Surrogate-model predictions

When Be on Hf's site next to C on Si's site in zircon-type HfSiO4 is calculated with ML-estimated HSE06, the defect-pair binding energy for Be_Hf(-2) + C_Si(0) → Be_Hf–C_Si(-2) is 0.38 eV. When the 1NN complex of one K atom in an interstitial position with P on the Si sublattice in α-quartz SiO2 (P3221) is calculated with ML-predicted HSE06, the stabilization energy of the pair in P_Si(-1) + K_i(-1) → P_Si–K_i(-2) is 0.51 eV. When a complex of substitutional Pd on the Si sublattice and a Cu atom at an interstitial site in diamond cubic Si (Fd-3m) is calculated with surrogate HSE06, the binding energy (attraction positive) for Pd_Si(-1) + Cu_i(0) → Pd_Si–Cu_i(-1) is 1.05 eV. When Te_int in charge state +2 in Sc2O3 (bixbyite) is calculated with ML-estimated HSE06, the migration barrier is 1.72 eV. When the 0 state of Ca on C moving with a neighbouring V_C in 3C-SiC is calculated with ML-HSE06, the diffusion barrier is 5.41 eV. We ran ML-predicted HSE06 on a complex of substitutional Y on the Si site and a vacancy left by a missing N atom at nearest-neighbour separation in β-Si3N4 and found that its binding energy of the pair in charge state -3 is 0.63 eV. When the Pd interstitial in the 0 charge state in polar orthorhombic HfO2 is calculated with ML-r2SCAN, the diffusion barrier is 1.2 eV. We ran ML-HSE06 on an As atom occupying an In site next to a N_P substitution in zinc-blende InP and found that its binding energy (positive if they attract) (As_In(+1) + N_P(0) → As_In–N_P(+1)) is 0.28 eV.